amorphous Sn76Nb15Si9 oxide
functional: ML-r2SCAN+rVV10
remark: a learned potential made the glass
Young's modulus (Y): 112 GPa

amorphous Ni74Zr15B11
functional: ML-r²SCAN
remark: a learned potential made the glass; the modulus is about 15% above a fully relaxed glass's
Young's modulus (Y): 123 GPa

non-crystalline Si56Ti29N15 (ρ = 2.191 g/cm³)
functional: ML-r2SCAN+rVV10
remark: a learned potential made the glass
Young's modulus (Y): 131 GPa

non-crystalline Si0.52B0.14N0.17H0.17 (ρ = 1.885 g/cm³)
functional: ML-r2SCAN+rVV10
remark: a learned potential made the glass
Young's modulus (Y): 77 GPa

non-crystalline Ni57C34H9 (ρ = 2.522 g/cm³)
functional: ML-r2SCAN+rVV10
remark: a learned potential made the glass
Young's modulus (Y): 210 GPa

non-crystalline B0.45N0.31H0.24 (ρ = 2.816 g/cm³)
functional: ML-r2SCAN+rVV10
remark: a learned potential made the glass
Young's modulus (Y): 476 GPa

non-crystalline Si39Te28Ge21Se12
functional: ML-r2SCAN+rVV10
remark: a learned potential made the glass
Young's modulus (Y): 41 GPa

amorphous Zr77Ta23 oxide
functional: ML-r2SCAN+rVV10
remark: a learned potential made the glass
Young's modulus (Y): 130 GPa

amorphous Sn54Nb22Si18In6 oxide
functional: ML-r2SCAN+rVV10
remark: a learned potential made the glass
Young's modulus (Y): 99 GPa

a-Fe65B24Zr11
functional: ML-r²SCAN
remark: a learned potential made the glass; the modulus is about 15% above a fully relaxed glass's
Young's modulus (Y): 164 GPa

non-crystalline Ta2O5-TiO2-Bi2O3 (molar ratio 39:52.9:8.1)
functional: ML-r2SCAN+rVV10
remark: a learned potential made the glass
Young's modulus (Y): 94 GPa

non-crystalline HfO2-Y2O3 (molar ratio 90.7:9.3)
functional: ML-r2SCAN+rVV10
remark: a learned potential made the glass
Young's modulus (Y): 144 GPa

amorphous Mg40Zr37Si23 oxide
functional: ML-r2SCAN+rVV10
remark: a learned potential made the glass
Young's modulus (Y): 118 GPa

a-Fe65B18Ta17
functional: ML-r²SCAN
remark: a learned potential made the glass; the modulus is about 15% above a fully relaxed glass's
Young's modulus (Y): 173 GPa

non-crystalline SnO2-MgO-Ga2O3-In2O3 (molar ratio 65.6:23.3:8.3:2.8)
functional: ML-r2SCAN+rVV10
remark: a learned potential made the glass
Young's modulus (Y): 129 GPa

non-crystalline Si0.86Ca0.14O0.95N0.61
functional: ML-r2SCAN+rVV10
remark: a learned potential made the glass
Young's modulus (Y): 122 GPa

amorphous Si55Nb37B8 oxide
functional: ML-r2SCAN+rVV10
remark: a learned potential made the glass
Young's modulus (Y): 56 GPa

non-crystalline La2O3-Y2O3-SiO2 (molar ratio 37.8:30.3:31.9)
functional: ML-r2SCAN+rVV10
remark: a learned potential made the glass
Young's modulus (Y): 88 GPa

non-crystalline Al0.85Hf0.11Si0.04O0.63N0.63
functional: ML-r2SCAN+rVV10
remark: a learned potential made the glass
Young's modulus (Y): 192 GPa

amorphous Fe68Te13Al12Ge7 oxide
functional: ML-r2SCAN+rVV10
remark: a learned potential made the glass
Young's modulus (Y): 88 GPa

a-Th44Mo36W20
functional: ML-r²SCAN
remark: a learned potential made the glass; the modulus is about 15% above a fully relaxed glass's
Young's modulus (Y): 71 GPa

non-crystalline F20Ga70Y10 (ρ = 1.885 g/cm³)
functional: ML-r2SCAN+rVV10
remark: a learned potential made the glass
Young's modulus (Y): 70 GPa

non-crystalline Se41Ag36Si20Te3
functional: ML-r2SCAN+rVV10
remark: a learned potential made the glass
Young's modulus (Y): 35 GPa

non-crystalline SiO2-P2O5-CaO-HfO2 (molar ratio 48.6:15.6:28.9:6.9)
functional: ML-r2SCAN+rVV10
remark: a learned potential made the glass
Young's modulus (Y): 62 GPa